Approximate values: calculated results with some random noise added.

For Fd-3m Si(100) on P43212 ZnP2(001), we find the approximate r²SCAN+rVV10 with HSE06 band edges valence-band edge of the film above that of the substrate to be 0.56 eV.
Our approximate HSE06 (VASP, unrelaxed, k points: 2) estimate of the electron SBH shift for Ga for Si in plane 1 (site 2, with 1 Ti, 2 Ge and 2 Si as neighbours) at a contact of amorphous Ti0.33(Si,Ge)0.67 on Si0.5Ge0.5, sample 2 is 0.32 eV.
Applied to C on Al's site next to Ge on Al's site in α-Al2O3 (R-3c), approximate HSE06 gives the binding energy (neutral pair from neutral constituents, positive means attraction) as 2.6 eV.
The approximate HSE06+SOC prediction for the valence-band edge of the first layer above that of the second layer of In0.5Al0.5As/InP on InP(001) is 0.34 eV.
Estimated three-dimensional migration energy for Al migration by the interstitial mechanism in GaAs (F-43m, zinc-blende, charge +3) (approximate HSE06): 0.86 eV.
For the conduction-band edge of the top layer above that of the bottom layer for a vertical SnO/phosphorene heterostructure of monolayers, the approximate r²SCAN+rVV10 with HSE06 band edges value is 1.69 eV.
Based on approximate r²SCAN, the three-dimensional migration energy for Ti-vacancy-assisted migration of Ti-site Re in TiC (Fm3̄m, rock-salt) (remark: The search reached its limit of time before it had tried every likely hop, so a lower path is likelier than usual; The C atoms round a vacancy of Ti can bond to each other in many ways, of which a search meets only some) is estimated at about 4.77 eV.
The work of adhesion W_ad for rigid separation for largely disordered Cu3Zr on amorphous ZrO2 with 7 O/nm² between them (remark: a learned potential made the glass), according to approximate r²SCAN, is about 3.87 J m⁻².
Here the ε(-2/-1) − E_v for a pair made of Mg replacing Si and Al replacing Si in 4H-SiC is given by approximate HSE06 as 0.98 eV.
Evaluating the solute segregation energy ΔE_seg referenced to a bulk-like site in Ge for the GaAs/Ge(001) heterojunction with Zn replacing an interfacial Ge atom (areal density 0.78 × 10¹⁴ cm⁻²) with approximate r²SCAN gives about -0.73 eV.
Modelling a pair made of H at an interstitial site and Mg replacing Zr in monoclinic ZrO₂ (remark: the host may rearrange around Mg_Zr–H_i(+1)) with approximate HSE06, one finds that the metastable E_c − ε(0/+1) is about 3.8 eV.
System: Pnma NiGe(011) on R-3 MgPSe3(0001) (remark: this method failed a lab check: a barrier's change between two metals on one substrate); functional: approximate r²SCAN+rVV10 with HSE06 band edges; p-type Schottky barrier height: about 2.26 eV.
Method: approximate r²SCAN; property: ε(+1/+2) − E_v; structure: a pair made of an O monovacancy and Y replacing Hf in ferroelectric orthorhombic HfO₂; value: 0.0 eV.
The approximate HSE06 data give the binding energy (p-type limit, E_F = E_v, positive means attraction) for a pair made of a native N interstitial and S replacing N in 2H-AlN (remark: S_N–N_i(+4) has rearranged away from the named sites; S_N–N_i(+4) may not be converged) as about -0.87 eV.
The approximate HSE06 (VASP, unrelaxed, k points: 2) functional places the electron SBH shift for As for Si in plane 4 (site 4, with 4 Si as neighbours) at a contact of amorphous Ti0.50Si0.50 on Si, sample 26 at -0.37 eV.
As for In0.375Ga0.625Sb/In0.25Al0.75Sb on In0.25Al0.75Sb(110), the conduction-band edge of the second layer above that of the first layer with approximate HSE06+SOC comes out at about 0.6 eV.
